Properties predicted by machine learning for possibly hypothetical materials.

formula; symmetry; case; theory; remark; result
amorphous Hf40Ni35Si25 oxide; -; -; ML-r2SCAN+rVV10; a learned potential made the glass; density ρ 6.55 g/cm^3
a-Hf0.68Sr0.21Sc0.11O1.735; -; -; ML-r2SCAN+rVV10; a learned potential made the glass; density ρ 7.76 g/cm^3
Ca2MgCo2; P4/mbm; (201) surface; ML-RPBE; -; DFT-RPBE adsorption energy E_ads of N -0.93 eV
a-HfBAlOxNy (Hf:B:Al = 42:40:18, O:N = 40:60); -; -; ML-r2SCAN+rVV10; a learned potential made the glass; modulus of elasticity 147 GPa